Machine-learning estimates, not calculations

| Formula | Functional | Remark | Ideal work of separation [J/m^2] |
|---|---|---|---|
| ZrRu(111) deposited on LaCd(100) | estimated r2SCAN+rVV10 | - | 3.65 |
| YPt3(100) deposited on HgCdTe2(001) [zincblende (100)] | estimated r2SCAN+rVV10 | this method failed a lab check: work of separation | 1.71 |
| ruthenium aluminide (100) deposited on cubic cadmium selenide (110) | estimated r2SCAN+rVV10 | this method failed a lab check: work of separation | 2.51 |
| indium fluoride (01-12) deposited on tungsten diselenide (0001) | estimated r2SCAN+rVV10 | - | 0.31 |
| Pm-3m LiTl(110) on Pmmn CuTe(001) | estimated r2SCAN+rVV10 | - | 0.7 |
| P6/mmm NbAu2(11-20) on P4/nmm LaOBr(001) | estimated r2SCAN+rVV10 | this method failed a lab check: work of separation | 0.69 |
| I4/mmm La2BiO2(101) on Fm-3m Pd(100) | estimated r2SCAN+rVV10 | - | 2.32 |
| ruthenium dioxide (110) deposited on Pd3Sn(100) | estimated r2SCAN+rVV10 | - | 1.86 |
| Ta4AlC3(0001) deposited on monoclinic molybdenum dioxide (010) | estimated r2SCAN+rVV10 | - | 3.75 |
| P63/mmc PtSn(10-11) on Imma Zn2SnO4(001) [spinel (100)] | estimated r2SCAN+rVV10 | this method failed a lab check: work of separation | 1.64 |
| copper germanide (100) deposited on silver(100) | estimated r2SCAN+rVV10 | - | 2.16 |
| copper(100) deposited on SrIn2P2(0001) | estimated r2SCAN+rVV10 | this method failed a lab check: work of separation | 2.23 |